Surrogate-model predictions for real and hypothetical materials (not calculations)

ML-r2SCAN run on Ga20Bi5Sb9As6 (I-42m), neutral Ga vacancy, Ga-rich finished: defect formation energy = 1.4 eV
ML-HSE06 + spin-orbit coupling run on In0.3125Al0.6875As0.375Sb0.625/In0.4375Ga0.5625P heterojunction grown on Si0.75Ge0.25(110) (remark: this method failed a lab check) finished: electron barrier from the first layer into the second = 0.4 eV
ML-r²SCAN+rVV10 run on Tl3Ta3W13S32 (P-6) finished: predicted band gap = 1.4 eV
ML-r2SCAN run on Au (Fm-3m), dilute Sn solute finished: heat of solution from its element = 0.1 eV